Estimates, from a fitted model

Panel (b): AgGa0.95In0.05Se2, room-temperature ML-estimated band-gap energy 2.03 eV.
Panel (b): SnSi3O1.6Te2.4, room-temperature ML-estimated band-gap energy 0.93 eV.
Panel (b): Tb4TiSe3.8S0.2O4, room-temperature ML-estimated band-gap energy 0.68 eV.
Panel (b): potassium copper bismuth chloride (K4CuBi2Cl12), room-temperature ML-estimated band-gap energy 1.90 eV.
Panel (b): FePH5BrO5, room-temperature ML-estimated band-gap energy 4.39 eV.
Panel (b): yttrium bismuth oxide (Y0.05Bi0.95O2), room-temperature ML-estimated band-gap energy 2.32 eV.
Panel (b): hafnium titanium sulfide (Hf0.89Ti0.11S3), room-temperature ML-estimated band-gap energy 2.52 eV.
Panel (b): TePb2S, room-temperature ML-estimated band-gap energy 0.35 eV.
Panel (b): AuSe4V, room-temperature ML-estimated band-gap energy 0.02 eV.
Panel (b): ytterbium manganese tungsten oxide (YbMnW2O8), room-temperature ML-estimated band-gap energy 0.50 eV.